# Properties predicted by machine learning (not simulated directly)

an ML model of a learned potential run on amorphous Ge11As21Sb23S45 finished: specific mass = 3.93 g/cm³
an ML model of a learned potential run on amorphous Si0.93Sc0.07O1.793N0.114 finished: specific mass = 2.32 g/cm³
an ML model of a learned potential run on amorphous Ge8As22Se50S20 finished: specific mass = 3.73 g/cm³
an ML model of a learned potential run on amorphous Ge19Sb43Te16S22 finished: specific mass = 5.16 g/cm³
an ML model of a learned potential run on amorphous (SiO2)0.576(La2O3)0.176(TiO2)0.141(SrO)0.106 finished: specific mass = 4.01 g/cm³
an ML model of a learned potential run on amorphous Sb21As21Te58 finished: specific mass = 5.80 g/cm³
an ML model of a learned potential run on amorphous Si0.88Ta0.12O1.117N0.628 finished: specific mass = 3.33 g/cm³
an ML model of a learned potential run on amorphous Ge12As10Si27Te36Se15 finished: specific mass = 4.25 g/cm³
an ML model of a learned potential run on amorphous Si0.76La0.24O1.321N0.373 finished: specific mass = 3.57 g/cm³
an ML model of a learned potential run on amorphous Si0.48Sc0.43Y0.09O0.925N0.543 finished: specific mass = 3.48 g/cm³
an ML model of a learned potential run on amorphous (Y2O3)0.212(TiO2)0.364(GeO2)0.303(SrO)0.121 finished: specific mass = 4.53 g/cm³
an ML model of a learned potential run on amorphous Si0.5Al0.28Ta0.22O1.155N0.543 finished: specific mass = 4.08 g/cm³
an ML model of a learned potential run on amorphous (GeO2)0.81(Sc2O3)0.19 finished: specific mass = 3.63 g/cm³
an ML model of a learned potential run on a-Sr0.48Si0.45Al0.07O1.19N0.19 finished: specific mass = 3.62 g/cm³
an ML model of a learned potential run on amorphous Ge19Si8Ga10Se63 finished: specific mass = 4.07 g/cm³
an ML model of a learned potential run on amorphous (Sc2O3)0.528(Al2O3)0.217(La2O3)0.142(SiO2)0.113 finished: specific mass = 4.10 g/cm³